Rough figures, taken from calculations and perturbed at random.

Method: approximate HSE06; property: binding energy (positive if they attract) (Fermi level at the host's own trapped hole's level); structure: Ge on Zr's site next to Si on Zr's site in monoclinic ZrO2 (P21/c); value: about 0.14 eV.
For a nearest-neighbor Ge(Si)–Te(Si) pair in silicon-I, the approximate r²SCAN lowest energy found relative to the nearest pair (charge +2, 4.52 Å apart) is 0.0 eV.
If you need the migration barrier (in all three dimensions) for Sb migration by the interstitial mechanism in AlAs (F-43m, zinc-blende, charge -1) (remark: In r2SCAN a form with the displaced host atom further from the guest, or the host further rearranged, lies up to 0.6 eV below the lowest compact form), approximate r²SCAN gives about 0.49 eV.
Q: What is the approximate PBE0 transition level above valence band (+2/+1) for a nearest-neighbor La(Hf)–Mg(Hf) pair in ordered Hf0.5Zr0.5O2 (Pc, an ordered alloy) (remark: the host may rearrange around La_Hf–Mg_Hf(+2); the host may rearrange around La_Hf–Mg_Hf(+1))? A: 1.04 eV.
Approximate r²SCAN | Sn in place of Ge or Si at the interface of Si0.5Ge0.5 on Si(111) (0.65×10¹⁴ per cm²) (remark: the alloy is an ordered stand-in) | segregation energy (from the interior of Si0.5Ge0.5) | -0.05 eV
The predicted segregation energy from the bulk for sample 4 of the junction between amorphous Ti0.33(Si,Ge)0.67 and the underlying Si0.5Ge0.5 with one P atom in an interstice of the film (site 2, coordination shell of 1 Ti, 3 Ge and 3 Si), using approximate HSE06 + spin-orbit coupling, is -0.71 eV.
For the binding energy (positive if they attract) (F_O(+1) + Hf_Ge(0) → F_O–Hf_Ge(+1)) of a nearest-neighbor F(O)–Hf(Ge) pair in alpha-quartz germanium dioxide, approximate PBE0 yields about 0.93 eV.
Checked the approximate r²SCAN segregation energy (from the interior of In0.25Ga0.75As) for C in place of As at the interface of In0.25Ga0.75As on GaAs(001) (0.78×10¹⁴ per cm²) and got 0.09 eV.
